Estimated by a model fitted to DFT

| Formula | Space group | Case | Functional | Remark | Result |
|---|---|---|---|---|---|
| cubic In2O3 | - | (Ca_In–Al_In) defect complex | ML-estimated HSE06 | shallow levels aren't counted | ε(2+/+) − Ev 0.13 eV |
| diamond cubic Si | Fd-3m | vacancy of Si next to interstitial Na | ML-predicted HSE06 | - | association energy (positive means attraction) for Fermi energy at the valence band edge 0.29 eV |
| α-quartz GeO2 | P3121, #152 | (Y_Ge–Na_Ge) defect complex | estimated HSE06 | - | association energy (positive means attraction) for (Na_Ge-Y_Ge)³⁻ from Na_Ge²⁻ + Y_Ge⁻ -0.26 eV |
| zinc-blende GaSb | - | diffusion of interstitial fluorine, singly negative | ML-HSE06 | - | migration barrier 0.92 eV |
| diamond-cubic C | - | vacancy-mediated beryllium diffusion on the carbon sublattice, doubly positive | surrogate r2SCAN | - | migration barrier 6.24 eV |
| polar orthorhombic HfO2 | Pca21, #29 | (Re_Hf–N_O) defect complex | ML-estimated HSE06 | - | association energy (positive means attraction) for (N_O-Re_Hf)⁵⁻ from N_O⁻ + Re_Hf⁴⁻ -0.59 eV |
| sphalerite ZnSe | - | (N_i–C_Se) defect complex | estimated HSE06 | - | association energy (positive means attraction) for neutral pair from neutral constituents 2.35 eV |
| beta-Ga2O3 | - | vanadium in an interstitial position complexed with sulfur on the oxygen site | ML-predicted HSE06 | shallow levels aren't counted | ε(5+/3+) − Ev 1.03 eV |
| orthorhombic NiSi | - | diffusion of interstitial hydrogen | surrogate r2SCAN | - | migration barrier 0.53 eV |
| wurtzite AlN | P63mc, #186 | (Sn_Al–Mn_Al) defect complex | surrogate HSE06 | shallow levels aren't counted | ε(2+/+) − Ev 0.8 eV |
| 4H-SiC | P63mc, #186 | (S_C–Cl_C) defect complex | ML-predicted HSE06 | - | association energy (positive means attraction) for neutral pair from neutral constituents 0.72 eV |
| wurtzite GaN | - | (Mn_i–Mg_Ga) defect complex | ML-estimated HSE06 | - | association energy (positive means attraction) for neutral pair from neutral constituents 3.09 eV |